Property summary for Ni7Nb3: ML-estimated Debye temperature, 434 K.
Property summary for Os0.315Fe0.735S: ML-estimated bulk modulus B, 90 GPa.
Property summary for GaCoO3: ML-estimated band gap, 1.88 eV.
Property summary for potassium lead tribromide (KPbBr3): ML-estimated band gap, 2.87 eV.